Machine-learning estimates, not calculations

| Crystal | Symmetry | System | Method | Diffusion barrier [eV] |
|---|---|---|---|---|
| SiC | F-43m | O_Si–V_Si pair carrying total charge +2, 3C | ML-r2SCAN | 6.98 |